Learned estimates of DFT results for possibly hypothetical materials (not calculations).

* Ir (P6_3/mmc), Y in dilute solid solution: ML-r2SCAN meta-GGA E_sol relative to the pure solute element -0.66 eV